Learned estimates of DFT results (not simulated directly):

Task: estimate the ML-r²SCAN+rVV10 result for a stack of two V2GeTe2 monolayers (remark: this method failed a lab check).
Answer: interfacial work of separation 0.361 J m-2